Surrogate-model predictions

{"formula": "Pmmn Ag3Sn(100) on Pm-3m RuAl(100)", "xc": "ML-estimated r2SCAN+rVV10", "work of separation [J/m²]": 3.45}
{"formula": "Pm-3m PrMg(110) on F-43m ZnSe(110)", "xc": "ML-estimated r2SCAN+rVV10", "remark": "this method failed a lab check: work of separation", "work of separation [J/m²]": 1.75}
{"formula": "P4/mbm YB4(100) on P63/mmc Ti2GaC(0001)", "xc": "ML-estimated r2SCAN+rVV10", "work of separation [J/m²]": 3.14}
{"formula": "Im-3m Fe(110) on P4/nmm Bi2OS2(001)", "xc": "ML-estimated r2SCAN+rVV10", "remark": "this method failed a lab check: work of separation", "work of separation [J/m²]": 2.23}
{"formula": "SrHg (110)/Pt₃Si (110)", "xc": "ML-estimated r2SCAN+rVV10", "work of separation [J/m²]": 2.59}
{"formula": "Ba(110) on YB2(10−11) (aluminium diboride structure)", "xc": "ML-estimated r2SCAN+rVV10", "remark": "this method has passed no lab check, and failed one on pairs that react", "work of separation [J/m²]": 1.41}
{"formula": "Ti (101̄1)/SrPd₂ (100)", "xc": "ML-estimated r2SCAN+rVV10", "work of separation [J/m²]": 3.37}
{"formula": "P63/mmc InSe(0001) on F-43m BeS(111)B", "xc": "ML-estimated r2SCAN+rVV10", "work of separation [J/m²]": 0.37}